rhombohedral PtRhTe2 (No. 160), neutral vacant Rh site, Rh-rich; ML-r2SCAN meta-GGA; defect formation enthalpy ΔH_f 0.78 eV
cubic Ba2RhH6(111) surface (No. 225); ML-RPBE; DFT-RPBE adsorption energy E_ads of H -0.04 eV
hexagonal BaZn(BO3)F (No. 174), S at the O position; ML-HSE06 hybrid DFT (remark: further charges may be stable); (0/1-) acceptor level above the valence band 5.34 eV
cubic KBr(100) on an α-Ta(110) substrate; ML-r2SCAN+rVV10 (remark: this method failed a lab check); W_sep 0.64 J m⁻²
hexagonal Na3SeS2(10-11) surface (No. 189), from the bulk band edges; ML-r2SCAN+rVV10; VBM depth below vacuum 3.70 eV
orthorhombic SrCdGeS4 (No. 40); ML-HSE06 with spin-orbit coupling; estimated energy gap 3.37 eV
Cs3NbTe4O2 (Cmcm); ML-r2SCAN+rVV10; effective mass of electrons 1.31 m₀
ScV3O9 (P21/m), (010) surface, from the bulk band edges; ML-HSE06 hybrid DFT; VBM depth below vacuum 9.37 eV
cubic V3Cr3C (No. 227); ML-r2SCAN meta-GGA; estimated energy gap 0.00 eV
orthorhombic Ge2Sc2F10·H2O (No. 64); ML-r2SCAN meta-GGA; effective mass of electrons 6.0 m₀
cubic Mo2Ni3P (No. 212); ML-vdW-DF3-opt2; formation enthalpy -0.38 eV per atom
fcc Pd(100) contact to orthorhombic LaAsTe(100); ML-r2SCAN+rVV10 with HSE06 band edges (remark: this method failed a lab check); electron injection barrier 0.20 eV
cubic Sc2GeS4 (No. 227), vacant S site; ML-r2SCAN+rVV10 with HSE06 band edges (remark: further charges may be stable); (0/1-) acceptor level above the valence band 1.20 eV
Fe(110) on BaF2(110) (fluorite structure); ML-r2SCAN+rVV10 (remark: this method failed a lab check); W_sep 0.55 J m⁻²
tetragonal titanium dioxide (No. 136), Nb at the Ti position; ML-HSE06 hybrid DFT (remark: further charges may be stable); (1+/0) donor level above the valence band 3.14 eV
GaSb/GaSb interface, (001) orientation, at the in-plane lattice constant of InP0.625Sb0.375; ML-HSE06 + SOC (remark: this method failed a lab check); conduction band offset E_c(second layer) − E_c(first layer) 0.00 eV